According to ML-r2SCAN+rVV10 with HSE06 band edges, Ba(110) on Si2N2O(110) (sinoite structure) has an n-type barrier height of 3.07 eV.
According to ML-r2SCAN with HSE06 band edges, Pt3Pb on c-BN(110) (remark: this method failed a lab check) has an n-type barrier height of 2.70 eV.
At the ML-DFT-r2SCAN level, Cr3ReC4 in Fmm2 shows a predicted Eg of 0.00 eV.
At the ML-r2SCAN+rVV10 level, C18H12Br2O2 in P21 shows a predicted Eg of 2.53 eV.
At the ML-DFT-r2SCAN level, Y₄MgAg in F-43m shows a formation energy of -0.12 eV/atom.
At the ML-DFT-HSE06 level, a (2 1 -1)-oriented BaLaV₂O₆ surface in P2 (from the bulk band edges) shows a VBM depth below vacuum of 4.47 eV.
At the ML-r2SCAN with hybrid band edges level, the a-Nb₀.₇Ho₀.₃O₂.₂/4H-SiC heterojunction (remark: a learned potential made the glass; this method failed a lab check; 4f levels left out) shows a conduction band discontinuity (Nb₀.₇Ho₀.₃O₂.₂ relative to 4H-SiC) of -0.25 eV.
At the ML-DFT-r2SCAN level, CaZn2Si2 in I4/mmm shows an electrical resistivity at 300 K of 19.7 micro-ohm cm.